Neural-network predictions for real and hypothetical materials (not calculations):

With ML-r²SCAN+rVV10, we obtain for Li2ThBr6 [P-3c1, trigonal] a mh (∥ ab) of 4 mₑ.